Values estimated by a neural network for materials that may not exist (not first-principles results):

formula & symmetry & functional & remark & result \\
\hline
AgSbTeS & Pnma & ML-r²SCAN & without LO-TO splitting & highest zone-center phonon frequency 290 cm-1 \\
UFeSi & Pnma & ML-r²SCAN & - & plasma frequency 1.7 eV \\